{"formula": "Zr-Hf-Ni metallic glass (26 at.% Hf and 11 at.% Ni, balance Zr)", "xc": "ML-r2SCAN", "remark": "a learned potential made the glass", "ρ [g cm⁻³]": 8.58}
{"formula": "amorphous magnesium silicon oxide (Mg0.74Si0.26O1.26)", "xc": "ML-r²SCAN+rVV10", "remark": "a learned potential made the glass", "ρ [g cm⁻³]": 2.90}
{"formula": "a-(B0.52In0.48)2O3", "xc": "ML-r²SCAN+rVV10", "remark": "a learned potential made the glass", "ρ [g cm⁻³]": 4.81}
{"formula": "amorphous Sn58In20Co11Si11 oxide", "xc": "ML-r²SCAN+rVV10", "remark": "a learned potential made the glass", "ρ [g cm⁻³]": 6.13}
{"formula": "amorphous Fe53P33Ge14 oxide", "xc": "ML-r²SCAN+rVV10", "remark": "a learned potential made the glass", "ρ [g cm⁻³]": 3.74}
{"formula": "a-(Zr0.71Te0.29)O2", "xc": "ML-r²SCAN+rVV10", "remark": "a learned potential made the glass", "ρ [g cm⁻³]": 5.39}
{"formula": "a-Ge-Se-In (34 at.% Se and 5 at.% In, balance Ge)", "xc": "ML-r²SCAN+rVV10", "remark": "a learned potential made the glass", "ρ [g cm⁻³]": 5.06}
{"formula": "amorphous Fe73B22Co5", "xc": "ML-r2SCAN", "remark": "a learned potential made the glass", "ρ [g cm⁻³]": 7.38}